(1 1 1)-oriented Ga<sub>2</sub>RuIn surface (space group Cmcm, #63); ML-r²SCAN; work function φ: 4.26 eV
a-Al<sub>0.38</sub>Sc<sub>0.33</sub>Si<sub>0.29</sub>O<sub>x</sub>; ML-r²SCAN (remark: a learned potential made the glass); estimated E<sub>g</sub> (with band tails): 4.25 eV
a-Sn<sub>0.6</sub>Ca<sub>0.21</sub>Al<sub>0.19</sub>O<sub>x</sub>; ML-r²SCAN+rVV10 (remark: a learned potential made the glass); gravimetric density: 5.37 g cm⁻³
amorphous SiO<sub>2</sub>/HfO<sub>2</sub> with a mixed-oxide dipole layer (50% P, 50% Mg); ML-r²SCAN (remark: a learned potential made the glass; this method failed a lab check; the HfO2 is largely crystalline); threshold voltage shift ΔV<sub>th</sub>: -0.331 V
NdZn(100) [Pm-3m]/Y<sub>3</sub>Al<sub>5</sub>O<sub>12</sub>(100) [Ia-3d]; ML-r²SCAN+rVV10 with HSE06 band edges (remark: this method failed a lab check; 4f levels left out); n-SBH: 1.05 eV
AlN<sub>2</sub>O<sub>6</sub>F (space group Fdd2, #43); ML-r²SCAN+rVV10, without spin-orbit coupling, over all directions; electron band mass: 7.4 mₑ
RuLaSi (space group P4/nmm, #129); ML-r²SCAN; formation energy per atom: -0.83 eV/atom
(1 0 2)-oriented BeCd<sub>2</sub>MgTe<sub>4</sub> surface (space group I-4, #82); ML-r²SCAN; surface energy per unit area: 0.33 J m-2
KSc4O6 (space group R-3m); ML-r²SCAN; formation energy per atom: -3.41 eV/atom
OsIn<sub>7</sub>ScRb<sub>21</sub>Cs<sub>14</sub>O<sub>32</sub> (space group P3m1, #156); ML-r²SCAN; electron band mass: 1.92 mₑ
Cu3Tc (space group P4/mmm), (101) surface; ML-r²SCAN; surface energy per unit area: 1.97 J m-2
ReW<sub>4</sub> (space group I4/mmm, #139); ML-PBEsol; bulk modulus: 332 GPa
WC(10-11) [P-6m2]/SrO(100) [Fm-3m] stack; ML-r²SCAN+rVV10 (remark: this method failed a lab check); W<sub>sep</sub>: 1.47 J m-2
(01-18)-oriented YLaAsTe surface (space group R3m, #160); ML-r²SCAN+rVV10; work function φ: 2.98 eV
BaTiO<sub>3</sub>/SrHfO<sub>3</sub> heterojunction, strained to NdScO<sub>3</sub> (001); an ML model of a dielectric-dependent hybrid+SOC (remark: this method failed a lab check); VBO (first layer relative to the second layer): 0.87 eV
Ti<sub>4</sub>InN<sub>5</sub> (space group I4/m, #87); ML-r²SCAN; ω<sub>p</sub>: 4.78 eV
ZnTe/Al0.5625Ga0.4375Sb on GaSb(001); ML-HSE06+SOC (remark: this method failed a lab check); CBO (second layer relative to the first layer): -0.15 eV
Rb<sub>2</sub>GeTe<sub>3</sub> (space group P-1, #2); ML-HSE06; electronic part of the relative permittivity (ε<sub>el</sub>): 4.92
Sr<sub>2</sub>Se<sub>3</sub> (space group Cmc2<sub>1</sub>, #36); ML-r²SCAN+rVV10 (remark: without LO-TO splitting); highest-frequency Γ mode without LO–TO splitting: 212 cm^-1
(1 0 2)-oriented Ga<sub>2</sub>CdSiP<sub>4</sub> surface (space group I-4, #82); ML-r²SCAN; surface energy per unit area: 0.84 J m-2
a-S<sub>0.56</sub>Ge<sub>0.25</sub>Ga<sub>0.19</sub>; an ML model of a learned potential; specific mass: 3.39 g cm⁻³
Zn<sub>2</sub>TaTi<sub>3</sub> (space group Pmmm, #47); ML-PBEsol; estimated VBM–CBM gap: 0.00 eV
KTlFe2Sb2Cl12 (space group Pccn); ML-HSE06; estimated VBM–CBM gap: 3.39 eV
AlAs<sub>0.6875</sub>P<sub>0.3125</sub>/Al<sub>0.875</sub>Ga<sub>0.125</sub>As<sub>0.8125</sub>Sb<sub>0.1875</sub> heterojunction, strained to AlAs<sub>0.6875</sub>P<sub>0.3125</sub> (001); ML-HSE06+SOC (remark: this method failed a lab check); VBO (first layer relative to the second layer): -0.65 eV
InIrTh (space group P-62m, #189); ML-r²SCAN; formation energy per atom: -0.87 eV/atom
Sc<sub>2</sub>Ge<sub>2</sub>RhW<sub>3</sub> (space group P4/mmm, #123); ML-r²SCAN; modulus of rigidity (G): 82 GPa
amorphous yttrium-copper alloy (75 at.% Y and 25 at.% Cu); ML-r²SCAN (remark: a learned potential made the glass; the modulus is about 15% above a fully relaxed glass's); Young's modulus of elasticity: 39.7 GPa
amorphous Hf<sub>0.81</sub>C<sub>0.19</sub> alloy (2.474 g/cc); ML-r²SCAN+rVV10 (remark: a learned potential made the glass); E<sub>form</sub>: -0.05 eV/atom
monolayer WS2 on Sc(10-10); ML-r²SCAN+rVV10 with HSE06 band edges (remark: this method failed a lab check); n-SBH: 0.75 eV
FeAl<sub>3</sub>PrNa<sub>2</sub>S<sub>8</sub> (space group P2<sub>1</sub>, #4); ML-HSE06; electronic part of the relative permittivity (ε<sub>el</sub>): 4.44
MoS<sub>2</sub>(0001) [P6<sub>3</sub>/mmc]/InGaSb<sub>2</sub>(001) [P-4m2] [zincblende (100)] heterojunction; ML-r²SCAN+rVV10 with HSE06 band edges; VBO (film relative to the substrate): -1.19 eV
WZnSrO<sub>5</sub> (space group C2/c, #15); ML-r²SCAN (remark: without LO-TO splitting); highest-frequency Γ mode without LO–TO splitting: 898 cm^-1